According to ML-r2SCAN, Au3 Ga1 (space group Imm2, no. 44) has a plasma frequency along the direction where it is highest of 7.78 eV.